Estimated by a model fitted to DFT

1. β-Ga2O3, Ge on Ga's site next to Te on O's site: ML-estimated HSE06 (remark: shallow levels aren't counted) ε(+5/+3) referenced to the valence band edge 0.57 eV